Estimated by a model fitted to DFT

crystal, functional, remark, ideal work of separation [J m⁻²]
film of A15 W(111) on MgGeAs2(100), ML-predicted r2SCAN+rVV10, this method failed a lab check: work of separation, 3.81
film of WP2(021) on Co2Si(001), ML-predicted r2SCAN+rVV10, -, 3.29
film of Ir(100) on Ta3S2(010), ML-predicted r2SCAN+rVV10, -, 1.78
film of Nb3Sn(111) on ThNi2(10-10), ML-predicted r2SCAN+rVV10, -, 4.49
Pnma Ni3B(010) on Fd-3m LaNi2(111), ML-predicted r2SCAN+rVV10, -, 3.75
I41/amd Mo2N(100) on P63mc BeO(10-10), ML-predicted r2SCAN+rVV10, this method failed a lab check: work of separation, 1.06
film of LaNi2(110) on Ta3Al2C(110), ML-predicted r2SCAN+rVV10, -, 3.83
film of ZrN(100) on RuO2(110), ML-predicted r2SCAN+rVV10, -, 3.81
film of Pb(100) on CaTi2O4(001), ML-predicted r2SCAN+rVV10, -, 1.08
film of CoSn2(101) on ScSb(100), ML-predicted r2SCAN+rVV10, -, 0.95
film of cubic HfO2(111) on ThSiO4(100), ML-predicted r2SCAN+rVV10, -, 1.89
film of TaN(10-10) (P-6m2) on TiRe(110), ML-predicted r2SCAN+rVV10, -, 3.78
film of CaAg(001) on TiIr3(110), ML-predicted r2SCAN+rVV10, -, 3.36
Ce(111) on Li2O(110) (antifluorite structure), ML-predicted r2SCAN+rVV10, this method failed a lab check: a work of adhesion's change between two substrates, 1.37
film of RbTmS2(10-14) on LaYO3(100), ML-predicted r2SCAN+rVV10, -, 1
Pna21 MgGeN2(010) on I4/mcm AgAuF4(100), ML-predicted r2SCAN+rVV10, -, 1.84
film of CuInS2(110) on BaB2Se6(001), ML-predicted r2SCAN+rVV10, -, 0.34
film of cubic GaN(110) on SiC(100) (F-43m), ML-predicted r2SCAN+rVV10, -, 3.38
film of Cu3Ge(100) on body-centered cubic W(110), ML-predicted r2SCAN+rVV10, -, 3.88
Pm-3m MgPd(110) on I-42d CuInTe2(001), ML-predicted r2SCAN+rVV10, this method failed a lab check: work of separation, 1.62
film of WB(001) on TbNiSb(110), ML-predicted r2SCAN+rVV10, this method failed a lab check: work of separation, 2.77
film of Pt2Si(112) on SrRuO3(010), ML-predicted r2SCAN+rVV10, -, 1.88
Fm-3m NdS(100) on Pnma Pd3B(001), ML-predicted r2SCAN+rVV10, -, 2.01
Pb(001) on Y-ended YB2(11−21) (aluminium diboride structure), ML-predicted r2SCAN+rVV10, "this method has passed no lab check, and failed one on pairs that react", 1.45